Estimates, from a fitted model

compound | ML-estimated band gap [eV]
ClO2F 5.2
Li3YGa2O6 5.3
Ga2Te2Se0.5S0.5 1.4
Ga0.42Sb1.58Se0.3 0.58
Sn3PHO5 3.0
Ba1.8Sr1.2In2P4 1.2
Ga0.57Sb1.43Se0.15 0.60
Ba2MgAsP (space group Cmc21) 1.3